Surrogate-model predictions

According to ML-estimated r²SCAN+rVV10, a film of bcc V (100) on rhombohedral BaTiO₃ (11-20) (remark: this method failed a lab check: work of separation) has a work of separation of 2.2 J/m².